1. Al2Cu (space group Fm-3m, #225), neutral Al vacancy defect, μ_Al at the Al-rich limit: ML-r2SCAN formation energy E_f 2.0 eV
2. ScRh/3C-SiC(001) stack: ML-r2SCAN interfacial energy 1.3 J/m2
3. TlV3O6 (space group R-3), (2-1-16) surface: ML-r²SCAN+rVV10 ionization potential 4.4 eV
4. YNiRhSi2 (space group P4mm): ML-r2SCAN plasma energy 4.5 eV